These calculated values have been blurred a little, so none is exact.

Applied to migration of the F_O–V_O pair in Ga2O3 (C2/m, β-phase, charge state +3) (remark: The guest and the vacancy have formal charges of one sign, so they may repel, and be kept together only by the definition), approximate r²SCAN gives the migration barrier along [0 1 0] as 1.20 eV.
For migration of the N_O–V_O pair in TiO2 (P4_2/mnm, rutile, charge state +1) (remark: The test that the top is a first-order saddle didn't settle), the 3D migration energy barrier Em at the approximate HSE06 level of theory is about 1.47 eV.
The approximate r²SCAN 3D migration energy barrier Em for Fe_i migration in Cu2O (Pn-3m, cuprite, charge state +1, unpaired electrons: 3) (remark: The search reached its limit of time before it had tried every likely hop, so a lower path is likelier than usual; The lowest form's or the saddle's largest moves, in the smaller cell and then in HSE06, add up to over 0.8 Å, so HSE06's value is less sure) is about 1.0 eV.
For Te migration by the vacancy mechanism in AlAs (F-43m, zinc-blende, on As's site, paired with a vacancy of As, charge 0), we find the approximate HSE06 3D migration energy barrier Em to be about 2.5 eV.
Approximate HSE06 puts the E_mig within the (0 0 1) plane for Pd_i migration in WS2 (P6_3/mmc, bulk 2H, charge state 0) at about 0.46 eV.
For a system consisting of C_i migration in Nb (Im-3m, bcc), the approximate r²SCAN 3D migration energy barrier Em is 1.57 eV.
We consider B_i migration in WSe2 (P6_3/mmc, bulk 2H, charge state +1), for which the approximate r²SCAN E_mig within the (0 0 1) plane is about 0.97 eV.
Approximate r²SCAN predicts the E_mig within the (1 0 0) plane for Ni_i migration in ZrO2 (P2_1/c, monoclinic, charge state 0) to be about 1.61 eV.
Approximate r²SCAN puts the 3D migration energy barrier Em for N migration by the vacancy mechanism in GaP (F-43m, zinc-blende, on P's site, paired with a vacancy of P, charge +1) (remark: At the lowest form or the saddle a carrier is only weakly bound, and spreads over much of the supercell) at 3.14 eV.
Using approximate r²SCAN, we find that the 3D migration energy barrier Em for Au_i migration in Cu2O (Pn-3m, cuprite, charge state -1) (remark: The lowest form's or the saddle's largest moves, in the smaller cell and then in HSE06, add up to over 0.8 Å, so HSE06's value is less sure) is 1.05 eV.
Checked the approximate r²SCAN migration barrier along [0 1 0] for migration of the Cl_O–V_O pair in Ga2O3 (C2/m, β-phase, charge state +3) (remark: The guest and the vacancy have formal charges of one sign, so they may repel, and be kept together only by the definition) and got 2.09 eV.
We consider Ca_i migration in Al2O3 (C2/m, θ-phase, charge state +2), for which the approximate r²SCAN migration barrier along [0 1 0] is 0.69 eV.
The approximate r²SCAN prediction for the migration barrier along [1 1 0] of B_i migration in TiSi2 (Fddd, C54) is 2.03 eV.
For the 3D migration energy barrier Em of Zn_i migration in AlAs (F-43m, zinc-blende, charge state 0), approximate HSE06 yields 0.99 eV.
Q: What is the approximate HSE06 3D migration energy barrier Em for migration of the N_O–V_O pair in TiSrO3 (I4/mcm, tetragonal, charge state +1) (remark: The test that the top is a first-order saddle didn't settle)? A: about 1.12 eV.
The 3D migration energy barrier Em for Mg_i migration in ZrO2 (P2_1/c, monoclinic, charge state +2), according to approximate r²SCAN, is about 2.5 eV.
